Machine-learning estimates, not calculations

Cmc2$_{1}$ MoP$_{2}$(111) deposited on P$\bar{3}$m1 CaMg$_{2}$As$_{2}$(0001) by estimated r2SCAN+rVV10 (remark: this method failed a lab check: work of separation) => interface separation energy 1.12 J m⁻²